Estimated by a model fitted to DFT

Task: estimate the ML-HSE06 result for interstitial F next to interstitial Ni in monoclinic HfO2 (P21/c) (remark: shallow levels aren't counted).
Answer: (-/2-) charge transition level above the VBM 5.55 eV